A fitted model's guesses for known or invented materials (not calculations)

amorphous SiO₂/HfO₂ stack with an oxide layer whose cations are 75% zirconium and 25% barium / ML-r2SCAN (remark: a learned potential made the glass; this method failed a lab check; the HfO2 is largely crystalline) / threshold voltage shift -0.53 V
MgNiGe₃O₈ in R3̄m / ML-r2SCAN / m_h* 6 m₀
strontium platinum uranium oxide SrPtUO₆ in P3̄1c / ML-r2SCAN / bulk modulus 97 GPa
niobium diselenide contact to single-layer gallium selenide / ML-r²SCAN+rVV10 with HSE06 band edges (remark: this method failed a lab check) / Φ_Bn 2.2 eV
barium strontium copper fluoride Ba₂SrCu₃F₁₄ in C2/c, neutral barium vacancy (V_Ba), under barium-rich conditions / ML-r2SCAN / ΔE_f 12.1 eV
GaCoTe2Se in R3m / ML-r²SCAN+U / static ε_r 16
LaMg2NbN4 in Pmn21, Li on Mg's site / ML-DD-RSH-CAM (remark: further charges may be stable) / (+/0) charge transition level above the VBM 0.5 eV
cadmium (0001)/germanium dioxide (110) (rutile structure) / ML-r²SCAN+rVV10 with HSE06 band edges / Φ_Bn 0.2 eV
a-B₀.₈Sr₀.₂O₁.₄/4H-SiC gate stack / ML-r²SCAN with hybrid band edges (remark: a learned potential made the glass; this method failed a lab check) / CBO (B₀.₈Sr₀.₂O₁.₄ − 4H-SiC) 2.2 eV
cadmium beryllium selenide CdBeSe₂ in Pna2₁, chlorine on the selenium site (Cl_Se), at the chemical potential limit most favorable to the defect / ML-r²SCAN with HSE06 band edges (remark: further charges may be stable) / formation energy for E_F in the middle of the band gap 0.5 eV
FeCo (110) on top of phosphorus (010) / ML-r²SCAN+rVV10 (remark: this method failed a lab check) / ideal work of separation (W_sep) 2.0 J/m²
amorphous SiScOxNy (Si:Sc = 76:24, O:N = 82:18) / ML-r2SCAN (remark: a learned potential made the glass) / predicted E_g including tail states 3.4 eV
lead indium bismuth sulfide Pb₂InBiS₅ in Cmc2₁ / ML-r2SCAN / formation energy per atom -0.6 eV per atom
amorphous NbSiCaZrOxNy (Nb:Si:Ca:Zr = 38:35:14:13, O:N = 82:18) / ML-r²SCAN+rVV10 (remark: a learned potential made the glass) / energy of formation -2.7 eV per atom
aluminum tantalum nitride AlTa₃N₆ in Ia3̄ / ML-r2SCAN / lattice contribution to the thermal conductivity at 300 K (directional average, single isotope per element, r2SCAN + BTE) 6 W/m-K
amorphous Sn₀.₈₃In₀.₁₇O₁.₉₂ / ML-r2SCAN (remark: a learned potential made the glass) / static dielectric constant 15
cadmium (0001)/indium tantalate (010) (wolframite type) / ML-r²SCAN+rVV10 with HSE06 band edges / Φ_Bn 1.8 eV
Cd3Nb on amorphous Al2O3 with 4.5 O/nm² between them / ML-r2SCAN (remark: a learned potential made the glass) / rigid work of separation 2.3 J/m²
Si₂OS₃ in P2/c / ML-r2SCAN (remark: without LO-TO splitting) / highest phonon wavenumber at q = 0 (without LO–TO splitting) 1003 cm^-1
silicon nitride in P3, tin on the silicon site (Sn_Si), at the chemical potential limit most favorable to the defect / ML-r²SCAN with HSE06 band edges (remark: further charges may be stable) / formation energy for E_F in the middle of the band gap 2.9 eV
GdAl₃₁Sb₁₆P₁₆ in C2 / ML-HSEsol / predicted energy band gap 1.7 eV
U-Fe-Ti compound U₂Fe₃Ti₅ in Ibam / ML-r2SCAN / predicted energy band gap 0.0 eV
amorphous Ge₀.₀₃Te₀.₅₆Se₀.₄₁ / ML-r²SCAN with HSE06's shift (remark: a learned potential made the glass; this method failed a lab check) / predicted Tauc gap energy E_T 0.7 eV
amorphous Si60Zr26Y14 oxide / ML-r²SCAN with HSE06's shift (remark: a learned potential made the glass; this method failed a lab check) / predicted Tauc gap energy E_T 5.8 eV
radium nickel fluoride Ra₂NiF₆ in I4/mmm / ML-r²SCAN+U (remark: without LO-TO splitting) / highest phonon wavenumber at q = 0 (without LO–TO splitting) 468 cm^-1
FeSb₂As₆ in P1, temperature: 300 / ML-r²SCAN+D4 / lattice contribution to the thermal conductivity at 300 K (directional average, single isotope per element, r2SCAN + BTE) 10 W/m-K
amorphous Bi₀.₅₆Ta₀.₂₇Zr₀.₁₇O₁.₈₅₅ / ML-r²SCAN+rVV10 (remark: a learned potential made the glass) / E-modulus 67 GPa
cesium lithium scandium fluoride Cs₃Li₂ScF₈ in P3̄m1 / ML-r2SCAN (remark: without LO-TO splitting) / highest phonon wavenumber at q = 0 (without LO–TO splitting) 614 cm^-1
Ca2Mg7GaCu5Ru3 in Ibam / ML-r2SCAN / bulk modulus 73 GPa
Tb2Mg3Zr18Ti12Te10 in P-4m2 / ML-r2SCAN / resistivity ρ at 300 K 103 μΩ·cm
amorphous SiO₂/HfO₂ stack with an oxide layer whose cations are 50% gallium and 50% lithium / ML-r2SCAN (remark: a learned potential made the glass; this method failed a lab check; the HfO2 is largely crystalline) / threshold voltage shift -0.53 V
InAlAs (31.25% In)/GaAsSb (87.5% Sb) interface, strained to InAs (110) / ML-HSE06 + SOC (remark: this method failed a lab check) / VBO (In₀.₃₁₂₅Al₀.₆₈₇₅As − GaAs₀.₁₂₅Sb₀.₈₇₅) -0.7 eV